# Neural-network predictions for materials that may not exist (not calculations)

formula & space group & method & net spin moment [μB/atom] \\
\hline
Ca2TaSbO6 & P21/m & ML-r²SCAN+U & 0.000 \\